ML-hybrid DFT (HSE06) predicts that monoclinic Ta4Te2Au2CS10 (C2/m) has an estimated energy gap of 0.0 eV.

ML-r2SCAN+rVV10 with HSE06 band edges gives Cmcm YSi(010) on I41/amd TiO2(101) (remark: this method failed a lab check) an n-type Schottky barrier height of 0.2 eV.